# Approximate values from a learned model for known or invented materials

ML-r2SCAN+rVV10 with HSE06 band edges gives the Br_Se defect in GaSe [#160] (remark: further charges may be stable) a charge-state transition level (0/+) referenced to the VBM of 1.24 eV. ML-r2SCAN+rVV10 predicts that the (1 0 0) surface of (C3TaN3BrF7)(C3TaN3F8)3 [#1] has a specific surface energy of 0.12 J/m². ML-GW (G0W0@r2SCAN) gives CuInCdO4 [I-4] an estimated electronic band gap of 1.32 eV. ML-HSE06 gives Sr2AlTaO6 [#23] a clamped-ion dielectric permittivity ε(∞) of 3.83. an ML model of a dielectric-dependent hybrid with spin–orbit coupling gives a β-Al0.5In0.25Ga1.25O3/β-(Al0.75Ga0.25)2O3 heterostructure, coherently strained to (010)-oriented β-Al1.5In0.25Ga0.25O3 (remark: this method failed a lab check) a barrier height for holes going from β-Al0.5In0.25Ga1.25O3 to β-Al1.5Ga0.5O3 of 0.28 eV. ML-r²SCAN predicts that the (1 2 0) surface of MgBeAl3BO8 [#31] (from the bulk band edges) has an ionization potential (IP) of 7.42 eV. ML-r2SCAN+rVV10 gives amorphous Ti50Ga50 oxide (remark: a learned potential made the glass) a Young's modulus of 115 GPa. ML-r²SCAN predicts that Y12Fe6B3Se17 [P-4m2] has an incompressibility of 78 GPa. ML-HSE06 with spin–orbit coupling predicts that an InAlP (56.25% In)/SiGe (68.75% Ge) heterostructure, coherently strained to (001)-oriented Si (remark: this method failed a lab check) has a barrier height for electrons going from In0.5625Al0.4375P to Si0.3125Ge0.6875 of 0.00 eV. ML-r²SCAN gives Mg3NiF8 [#21] a heat of formation of -3.38 eV per atom. ML-r2SCAN with HSE06 band edges predicts that the Pt3Pb/GaAs(110) contact (remark: this method failed a lab check) has an electron barrier height of 0.73 eV. ML-HSE06 with spin–orbit coupling predicts that an InAs/InAlAs (50% In) heterostructure, coherently strained to (110)-oriented GaSb (remark: this method failed a lab check) has a barrier height for electrons going from InAs to In0.5Al0.5As of 0.42 eV.